AlMo4N5 (aluminum molybdenum nitride) in Pmm2, (001) surface by ML-DFT-r2SCAN -> work function Φ 4.3 eV
interface between Al(001) and BaF2(111) by ML-r2SCAN+rVV10 with HSE06 band edges -> Ec − EF at the interface 2.5 eV
monolayer h-BN on Tl(0001) by ML-r2SCAN+rVV10 with HSE06 band edges (remark: this method failed a lab check) -> Ec − EF at the interface 2.2 eV
HgGdRhO4 (mercury gadolinium rhodium oxide) in Imma, temperature: 300 K by ML-DFT-r2SCAN -> lattice thermal conductivity κ_pure of isotopically pure material 4 W/mK
Na2NpCl8 (sodium neptunium chloride) in C2/m by ML-r2SCAN+rVV10 -> estimated band-gap energy 1.3 eV
CsBiCo2Cl8 (cesium bismuth cobalt chloride) in R-3 by ML-r2SCAN+U+rVV10 -> hole eff. mass 15 m₀
Th2V3P3S5 in P6/mmm by ML-vdW-DF3-opt2 -> E_form -1.2 eV/atom
Ti(0001) on NiSi(011) (MnP structure) by ML-r2SCAN+rVV10 (remark: this method failed a lab check) -> separation work 4.3 J/m²
glassy Se-S-Si-Ge (41 at.% S, 8 at.% Si and 5 at.% Ge, balance Se) by an ML model of a learned potential -> ρ 2.9 g/cm³
Bi(0001) on YAlO3(100) (orthorhombic perovskite structure) by ML-r2SCAN+rVV10 with HSE06 band edges -> Ec − EF at the interface 3.6 eV
1L-PdS2/Bi(01-12) by ML-r2SCAN+rVV10 with HSE06 band edges (remark: this method failed a lab check) -> Ec − EF at the interface 0.5 eV
intermetallic Ag3W in P-6 by ML-r2SCAN, quasi-harmonic to first order -> direction-averaged linear expansion coefficient αL(300 K) computed with the r2SCAN functional 16 ppm/K
BiPd3Se4 (bismuth palladium selenide) in Pm-3n by ML-DFT-r2SCAN -> E_form -0.4 eV/atom
InC2 (indium carbide) in P21/c, (112) surface by ML-RPBE -> CO adsorption energy using the revised PBE functional of Hammer, Hansen and Nørskov -0.3 eV
Pb0.5Sr0.5TiO3–Ba0.5Sr0.5Hf0.25Ti0.75O3 heterointerface on a (001) PbHf0.75Sn0.25O3 substrate by an ML model of a dielectric-dependent hybrid + SOC (remark: this method failed a lab check) -> electron barrier from Sr0.5Pb0.5TiO3 into Ba0.5Sr0.5Hf0.25Ti0.75O3 0.0 eV
NaNbO3 in R-3c by ML-r2SCANh (remark: without LO-TO splitting) -> highest Γ-point phonon frequency 911 cm⁻¹